Surrogate-model predictions

polar orthorhombic HfO2 (#29), Ti diffusing interstitially, q=+1
functional: estimated DFT-r2SCAN
migration barrier: 2.75 eV